Estimates, from a fitted model

ML-estimated m_e* [m_e]:
Cd3N2 0.0484
B3Cd4HoO10 0.451
InGaBe3O6 0.439
FeO0.2955S1.6745 1.34
Sc2Tb2SrO7 1.23
Si0.81Pb0.19 0.286
Re3P7 (#229) 0.61
DyNaSe2 0.53
Na2Pd0.85Zn0.15Cl4 1.41
Ge0.92Si0.08S 0.421
BrCl 2.18
I4/mcm CsSe 0.82
K4Se5Bi3Br15 0.61
V2SnO3Cl8 10.5
SmSb2AsSeS6 0.466
RhBr3 1.66
Cd1.15In1.7Sn0.15O3.96N0.04 0.216
Li2S0.2Se0.8 0.407
Bi1.8Sc0.2Te3 0.229
MgAs (#216) 0.296
Sb2Se2O 0.270
LaGaTeO6 0.57
Fe0.98Te0.9Se0.1 1.62
Zn3GdAs3 0.379
Cd1.45In1.1Sn0.135Pb0.315O4 0.200
KInCl4O12 1.55
Ba4Mn3O12Ti 5.8
TbTeCl 0.63
CdKBr3 (#62) 0.402
LaCs2Br5 8.0
EuAl2S4 0.59
RbHSe 0.367